Approximate values: calculated results with some random noise added.

In the case of Sn migration by the vacancy mechanism in GaSb (F-43m, zinc-blende, on Ga's site, paired with a vacancy of Ga, charge -2), the energy of the highest saddle point for an impurity jump from approximate r2SCAN is about 2.44 eV.
Approximate HSE06 predicts the pair binding energy (positive means attraction) for Cl_Se (q = +1) + V_Zn (q = 0) -> (Cl_Se-V_Zn) (q = +1) for Cl on Se's site next to a vacancy of Zn in zinc-blende ZnSe (F-43m) (remark: the host may rearrange around Cl_Se–v_Zn(+1)) to be 0.84 eV.
Note that the approximate r2SCAN+rVV10 with HSE06 band edges conduction-band offset (BiVO4 minus TaON) for orthorhombic BiVO4 (010) on TaON (100) is -0.7 eV.
For reference, the approximate r2SCAN ΔEm for migration in the (0 0 1) plane for diffusion of yttrium-site calcium via yttrium vacancies in rhombohedral yttrium oxyfluoride (No. 166, q=-4) (remark: The guest and the vacancy have formal charges of one sign, so they may repel, and be kept together only by the definition) is 3.46 eV.
For a hafnium–silicon defect pair (HfSi–SiN) in β-silicon nitride (No. 176), we find the approximate PBE0 trap level Et − Ev (0/−) to be about 4.14 eV.
Here the p-SBH for NbPd3 on AlGaN2(0001) (remark: this method failed its lab check) is given by approximate r2SCAN with HSE06 band edges as 2.5 eV.
The entry for the Co3Hf–amorphous ZrO2 interface (remark: a learned potential made the glass) records the approximate r2SCAN rigid work of separation as 3.81 J/m2.
For a system consisting of a boron–oxygen defect pair (BGa–OAs) in zinc-blende gallium(III) arsenide, the approximate HSE06 pair binding energy (positive means attraction) for neutral pair from neutral constituents is 0.1 eV.
Approximate HSE06 | a carbon–chlorine defect pair (CSi–ClC) in 4H-silicon carbide (remark: C_Si–Cl_C can rearrange into a lower defect) | trap level Et − Ev (+/0) | about 2.90 eV
